Estimated by a model fitted to DFT

| Compound | Case | Functional | Migration energy [eV] |
|---|---|---|---|
| In0.5Ga0.5As, with In and Ga in alternate (001) planes (the real alloy is mostly random) | Pt on interstitial sites in charge state 0 | surrogate r2SCAN | 0.63 |